TiRh2Hf2 (space group Pmmn) | ML-r²SCAN | resistivity times mean free path along best axis: 11.1 ×10⁻¹⁶ Ω m²
ScPd6Sn (space group P4/mmm) | ML-r²SCAN | lowest plasma frequency: 3.61 eV
Y6PtSe4 (space group Cmcm) | ML-r²SCAN | density: 6.36 g/cm³
CoSmSO6 (space group Fddd) | ML-r²SCAN+U | elastic constant (C44): 54.2 GPa
CaPt3S4 (space group Pm-3n) | ML-r²SCAN | cohesive energy: 4.80 eV/atom
Tl4GeSb3 (space group P4/mmm) | ML-r²SCAN | cohesive energy: 2.42 eV/atom
HgSO3 (space group Cmc21) | ML-r²SCAN | density: 6.14 g/cm³
KMg(CO3)F (space group P-6m2) | ML-r²SCAN | largest longitudinal d: 2.4 pC/N
Ba4GeTe3PdRh3 (space group Cm) | ML-r²SCAN | interband ε2 (0.75 eV): 9.3
S10H10F4N3NbO (space group Cc) | ML-r²SCAN+rVV10 shifted to the HSE06 gap | onset of direct absorption at 10 per μm: 3.37 eV
Pd12In3Sb (space group P4/mmm) | ML-r²SCAN | reflectance (450 nm): 60.5 %
Y2Co3Ga6 (space group P-62m) | ML-r²SCAN | resistivity times mean free path along best axis: 16.9 ×10⁻¹⁶ Ω m²
WCrPd14 (space group P4/mmm) | ML-r²SCAN | spin polarisation at Fermi level: 14 %
Ca5Rh2Ge (space group I4/mcm) | ML-r²SCAN | density: 3.84 g/cm³
CaMgO2 (space group P2), at T = 300 K | ML-r²SCAN | frequency below which heat is carried (50%): 95 cm-1
Sr3Al6Te3W2O24 (space group R3m) | ML-r²SCAN | estimated least direct gap: 3.47 eV